Crystal; Symmetry; Functional; Result
orthorhombic Ti2Zn3Al3; Pmmm, orthorhombic; ML-r2SCAN, quasi-harmonic to first order; average linear CTE at 300 K (r2SCAN) 11.5 ×10⁻⁶ K⁻¹
monoclinic BaYCuS3; P2_1/m, monoclinic; ML-r²SCAN; α_V/3 at 300 K 13.9 ×10⁻⁶ K⁻¹
cubic HoTm6S8; Fm-3m, cubic; ML-r2SCAN, quasi-harmonic to first order; average linear CTE at 300 K (r2SCAN) 10.3 ×10⁻⁶ K⁻¹
hexagonal LiPd2Ti15; P-6m2, hexagonal; ML-r2SCAN, quasi-harmonic to first order; average linear CTE at 300 K (r2SCAN) 9.0 ×10⁻⁶ K⁻¹
B2AsP; P-4m2; ML-r2SCAN, quasi-harmonic to first order; average linear CTE at 300 K (r2SCAN) 3.6 ×10⁻⁶ K⁻¹
CuZrO3; Pnma; ML-r²SCAN; α_V/3 at 300 K 7.1 ×10⁻⁶ K⁻¹
hexagonal ScGa9P10; P6_3mc, hexagonal; ML-r²SCAN; α_V/3 at 300 K 5.2 ×10⁻⁶ K⁻¹
Mg2ZrO4; P4322; ML-r²SCAN; α_V/3 at 300 K 7.3 ×10⁻⁶ K⁻¹